# Properties predicted by machine learning for materials that may not exist (not calculations)

Calculations on an YIr2 contact to Si(100) with ML-r2SCAN with HSE06 band edges (remark: this method failed a lab check) yield an electron barrier of 0.48 eV.
With ML-HSE06, we obtain for K4MgU3O12 in P-1 an estimated band gap of 3.83 eV.
Calculations on Rb2ZnPu3O12 in R-3m with ML-r²SCAN yield a hole mass of 10.3 m_e.
With ML-r²SCAN, we obtain for ThNiSi in F-43m a mean lattice thermal conductivity with one isotope of each element at 300 K by the Boltzmann equation in r2SCAN of 3.3 W/(m K).
Calculations on InSe(0001) [P63/mmc] covered by GeAsSe(001) with ML-r2SCAN+rVV10 with HSE06 band edges yield a valence offset (film less substrate) of -0.38 eV.
With ML-DD-RSH-CAM, we obtain for the point defect Se_Zn in Zn4P6N12Se in Pm (remark: further charges may be stable) a transition level above valence band (+1/0) of 2.07 eV.
With an ML model of a learned potential, we obtain for amorphous As49Ga5S46 a density of 3.44 g/cm³.
Calculations on the (0 1 0) surface of LaPt2Ag in Pmma with ML-r²SCAN yield an adsorption energy of H by r2SCAN of -0.62 eV.
With ML-r2SCAN+rVV10, we obtain for the (1 0 0) surface of ordered CrSe2.25S0.75 in P21/c (from the bulk band edges) an ionization potential of 5.36 eV.
Calculations on the 1L-MoSe2/amorphous Pr0.9Ba0.1O1.45 interface with ML-r2SCAN with hybrid band edges (remark: a learned potential made the glass; this method failed a lab check; 4f levels left out) yield an electron barrier of 3.13 eV.
Calculations on Ta2O5-ZrO2-TiO2-GeO2 glass (29 mol% Ta2O5, 25.8 mol% TiO2 and 10.3 mol% GeO2, balance ZrO2) with ML-r2SCAN+rVV10 (remark: a learned potential made the glass) yield a density of 6.25 g/cm³.
Calculations on the (1 1 0) surface of Cu2Mg3S4 in C2/c with an ML model of the study of adsorption in HSE06 (starting from r2SCAN+rVV10's structures) yield an adsorption energy of CO by HSE06 of -0.52 eV.
With ML-HSE06, we obtain for the (0 0 1) surface of Cs6InAs3 in P21/m (from the bulk band edges) an ionization potential of 1.91 eV.
With ML-r2SCAN+U and HSE06, we obtain for Al9GaO12(BO3)2 in P1 a static dielectric constant of 7.4.
With ML-r2SCAN+rVV10, we obtain for TaMoN(001) on top of Bi4Si3O12(100) (remark: this method failed a lab check) a work of separation of 1.32 J/m².
With ML-r²SCAN, we obtain for amorphous Zr54Ga29Bi17 oxide (remark: a learned potential made the glass) a static dielectric constant of 21.1.